Learned estimates of DFT results for known or invented materials (not simulated directly):

Ag2CoNb3 [P4/mmm] / ML-DFT (r2SCAN) / plasma frequency: 4.45 eV
NiZrSb4 [Fmm2] / ML-r2SCAN+rVV10 / plasma frequency: 3.20 eV
LuHf6Al3Zn11B6Pd15 [P21/m] / ML-DFT (r2SCAN) / plasma frequency: 3.02 eV
Ca2AlVPd8 [P4/mmm] / ML-DFT (r2SCAN) / plasma frequency: 2.94 eV
Ir7Y3B2 [R-3m] / ML-DFT (r2SCAN) / plasma frequency: 2.43 eV
Pt2PdNi3Zn3Nb3 [P3m1] / ML-DFT (r2SCAN) / plasma frequency: 2.66 eV
Pt4Pd4W [I4/mmm] / ML-DFT (r2SCAN) / plasma frequency: 4.79 eV
RuW2B2 [Immm] / ML-DFT (r2SCAN) / plasma frequency: 4.80 eV
Au2PtPdBa8 [P2/m] / ML-DFT (r2SCAN) / plasma frequency: 1.90 eV
Mn2FeAl3Zr3 [P-62m] / ML-DFT (r2SCAN) / plasma frequency: 2.19 eV
Bi3Sn3Sc10 [P-62m] / ML-DFT (r2SCAN) / plasma frequency: 1.86 eV
Rh7Ni7Fe7Zn7Nb [P4mm] / ML-DFT (r2SCAN) / plasma frequency: 3.36 eV